Surrogate-model predictions

formula	theory	remark	ideal work of separation (W$_{sep}$) [J m⁻²]
Au(111) (Fm$\bar{3}$m) with a Co(0001) (P6$_{3}$/mmc) overlayer	ML-predicted r2SCAN+rVV10	-	3.05
Co(0001) (P6$_{3}$/mmc) with a Hf$_{2}$Si(211) (I4/mcm) overlayer	ML-predicted r2SCAN+rVV10	-	4.15
Cu(111) (Fm$\bar{3}$m) with a HfSi(001) (Pnma) overlayer	ML-predicted r2SCAN+rVV10	-	3.06
Fd-3m YIr2(111) on Pmmn Cu3Ge(100)	ML-predicted r2SCAN+rVV10	-	3.26
HfS$_{3}$(001) (P2$_{1}$/m) with a B$_{6}$P(10$\bar{1}$1) (R$\bar{3}$m) overlayer	ML-predicted r2SCAN+rVV10	-	1.51
AgAlSe$_{2}$(101) (I$\bar{4}$2d) with a TbTe(100) (Fm$\bar{3}$m) overlayer	ML-predicted r2SCAN+rVV10	this method failed a lab check: work of separation	0.86
P-3m1 PtTe2(0001) on Fm-3m Rh(100)	ML-predicted r2SCAN+rVV10	-	2.36
P63/mmc V2AlC(0001) on Fm-3m Yb(100)	ML-predicted r2SCAN+rVV10	-	2.58
MnPd(110) (P4/mmm) with a CuAl$_{2}$(110) (I4/mcm) overlayer	ML-predicted r2SCAN+rVV10	-	3.1
Y$_{2}$BiO$_{2}$(001) (I4/mmm) with a MoSi$_{2}$(110) (I4/mmm) overlayer	ML-predicted r2SCAN+rVV10	-	2.68
TiSb$_{2}$(112) (I4/mcm) with a Pt(111) (Fm$\bar{3}$m) overlayer	ML-predicted r2SCAN+rVV10	-	3.2
ZrH$_{2}$(101) (I4/mmm) with a BaAg$_{5}$(0001) (P6/mmm) overlayer	ML-predicted r2SCAN+rVV10	-	1.8
Rb$_{2}$O(111) (Fm$\bar{3}$m) with a Pd$_{2}$Ge(10$\bar{1}$0) (P$\bar{6}$2m) overlayer	ML-predicted r2SCAN+rVV10	this method failed a lab check: work of separation	0.67
NdGaO$_{3}$(100) (Pnma) with a SiC(110) (F$\bar{4}$3m) overlayer	ML-predicted r2SCAN+rVV10	-	3.33
HfTe$_{2}$(0001) (P$\bar{3}$m1) with a TiSi$_{2}$(010) (Cmcm) overlayer	ML-predicted r2SCAN+rVV10	-	1.26
W(110) (Im$\bar{3}$m) with a Cu$_{3}$Ge(100) (Pmmn) overlayer	ML-predicted r2SCAN+rVV10	-	3.88